Neither calculated nor measured, every value below is a machine-learned model's estimate of what the named method would find. Some random noise has been added.

ML-estimated HSE06 predicts the pair dissociation energy (energy needed to split the neutral pair into isolated neutral defects) for the 1NN complex of Re occupying one Si site with the Sc-on-Ge substitution in SiGe, ordered as zinc blende (the real alloy is random) to be about 1.78 eV.
If ML-estimated HSE06 is used for Nb on a host lattice site with Ni substituting for Si as its nearest neighbour in Si (Fd-3m), the resulting neutral complex binding energy is 2.14 eV.
ML-estimated HSE06 puts the pair binding energy (energy of the isolated neutral defects minus that of the neutral pair) for a complex of Al at an interstitial site and the Co interstitial at nearest-neighbour separation in germanium at about 1.3 eV.
Entry for interstitial S attached to a complex of one vacancy and one Sb on adjoining lattice sites in silicon: ML-estimated HSE06 interstitial trapping energy (energy before capture minus energy after, neutral charge states throughout) = 4.2 eV.
With ML-estimated HSE06, the cumulative binding energy for a complex of one vacancy and two In and two P on adjoining lattice sites in silicon (remark: all defects neutral) is about 5.9 eV.
The short answer is that the ML-estimated HSE06 binding energy (drop in energy from two distant neutral defects to one neutral pair) for a single Nb interstitial and one Y atom in place of a host Si atom in adjacent positions in the silicon lattice is 2.5 eV.
[ML-estimated HSE06] The interstitial trapping energy for Ge (Fd-3m) containing Au at an interstitial site attached to the vacancy-dopant cluster Sn2V (remark: all defects neutral) is about 3.8 eV.
ML-estimated HSE06 predicts the pairwise binding energy for a complex of In substituting for Si and interstitial W at nearest-neighbour separation in SiGe, ordered as zinc blende (the real alloy is random) (remark: all defects neutral) to be about 0.9 eV.
For reference, the ML-estimated HSE06 trapping energy (energy released when the neutral cluster binds one more neutral interstitial) for the complex formed when a single Pt interstitial joins a vacancy whose nearest neighbours include one Bi in silicon is 3.5 eV.
We consider the B_Ge substitutional defect immediately neighbouring the C interstitial in germanium, for which the ML-estimated HSE06 neutral binding energy (referenced to the two isolated neutral defects, positive if pairing is favoured) is 2.10 eV.
What does ML-estimated HSE06 give for the neutral binding energy (referenced to the two isolated neutral defects, positive if pairing is favoured) of Cl at a site normally held by Si and Au on a host lattice site side by side in silicon? 2.1 eV.
For reference, the ML-estimated HSE06 neutral-pair binding energy for Au occupying one Ge site adjacent to Pt occupying one Ge site in SiGe, ordered as zinc blende (the real alloy is random) is about 0.3 eV.
For the Hf_i defect immediately neighbouring an extra Co atom between lattice sites in germanium (remark: all defects neutral), the ML-estimated HSE06 binding energy is 1.45 eV.
